Please note that all values here are machine-learned estimates of the indicated method's results, not actual calculations or measurements. Some random noise has been added.

The ML-r2SCAN result for the best-site segregation energy (interface minus semiconductor interior) of the Pd5In3/Si(111) interface with Al on a host lattice site (remark: an idealized interface) is about -1.9 eV.
This section concerns Sb on the Si sublattice at an interface site in the Sc2Pt (relaxed from COD 2106085)/Si(001) stack (remark: an idealized interface), whose interfacial segregation energy (energy at the preferred interface site, taking the semiconductor interior as zero) in ML-r2SCAN is about -0.36 eV.
The value we adopt for the ML-r2SCAN energy of segregation (dopant at the optimal interface site minus dopant in the semiconductor) of one Co atom in an interstitial position at the interface that Ge(110) forms with Lu3Si5 (remark: an idealized interface) is -2.0 eV.
Question: For W on a host lattice site paired with an extra Pt atom between lattice sites at nearest-neighbour distance in Si (Fd-3m), what is the neutral complex binding energy in ML-HSE06? Answer: about 1.58 eV.
If you need the relaxed separation work for the Pt(111)/B-ended aluminium diboride-type TiB2(0001) interface with H at an areal density of 3.6 nm^-2 (remark: this method has passed no lab check, and failed one on pairs that react), ML-r2SCAN+rVV10 gives 3.0 J/m².
For Au(111)/rock salt-type VC(001) with C at a dose of 8.2e14 cm^-2 between film and substrate (remark: not checked against measurements), the film-substrate work of separation (including relaxation, with the impurity remaining on the surface where it is more stable) expected from ML-r2SCAN is 0.3 J/m2.
This section concerns a single Mg atom replacing Si placed at the Ir2Si-on-SiGe(110) interface (remark: an idealized interface), whose interfacial segregation energy (energy at the preferred interface site, taking the semiconductor interior as zero) in ML-r2SCAN is -2.1 eV.
What does ML-HSE06 give for the total cluster binding energy of the Al2Sn2V cluster in Si (remark: all defects neutral)? 4.0 eV.
Applied to a single Fe atom replacing Si and an extra Na atom between lattice sites side by side in silicon, ML-HSE06 gives the pair binding strength (energy by which the neutral pair lies below its separate neutral constituents) as 1.51 eV.
The dopant segregation energy (positive if the dopant prefers the semiconductor interior to every interface site) that ML-r2SCAN assigns to VCoSi on Si(111) with an extra Na atom between lattice sites at the interface (remark: an idealized interface) is about -1.30 eV.
The ML-r2SCAN functional places the interfacial work of separation for Al(111) bonded to TiSi-ended Mn5Si3-type Ti5Si3(0001) with 10.5 B atoms per square nanometre in between (remark: not checked against measurements) at 2.1 J/m².
If you need the relaxed work of adhesion for Na(110) on Ti-ended Ti5Si3(10-11) (Mn5Si3 structure) with C at a coverage of 1.40 ML where the two meet (remark: not checked against measurements), ML-r2SCAN gives 1.16 J/m2.
In ML-r2SCAN, the dopant segregation energy associated with the MoN/Si(001) interface with Mg on a host lattice site (remark: an idealized interface) is -2.87 eV.
